Approximate values: calculated results with some random noise added.

We report the approximate HSE06 E_bind (positive means attraction) for neutral pair from neutral constituents for the complex formed by an Al atom occupying a Si lattice site and a N atom occupying an O lattice site in zircon (ZrSiO4) as about 1.0 eV.
Question: For the complex formed by a Fe atom occupying a Ga lattice site and an interstitial Li atom in monoclinic gallium oxide, what is the E_bind (positive means attraction) for neutral pair from neutral constituents in approximate HSE06? Answer: 0.78 eV.
The approximate HSE06 value of the E_bind (positive means attraction) for neutral pair from neutral constituents for the complex formed by a C atom occupying a B lattice site and a B monovacancy in hexagonal boron nitride (remark: v_B can rearrange into a lower defect) is 3.49 eV.
What does approximate HSE06 give for the E_bind (positive means attraction) for neutral pair from neutral constituents of the complex formed by an Al atom occupying a Si lattice site and a Be atom occupying a Si lattice site in 4H-silicon carbide? 0.29 eV.
The E_bind (positive means attraction) for neutral pair from neutral constituents obtained with approximate HSE06 for the complex formed by a F atom occupying an O lattice site and a Sr atom occupying a La lattice site in rhombohedral perovskite lanthanum aluminate is about 5.46 eV.
Within approximate HSE06, the E_bind (positive means attraction) for neutral pair from neutral constituents for the complex formed by a P atom occupying a Si lattice site and an O monovacancy in zircon (ZrSiO4) comes to about 1.62 eV.
